# Approximate values from a learned model (not simulated directly)

When a film of PbS(110) [Fm-3m] on BaZrN2(001) [P4/nmm] is calculated with ML-r2SCAN+rVV10 (remark: this method failed a lab check), the work of separation is 0.8 J/m².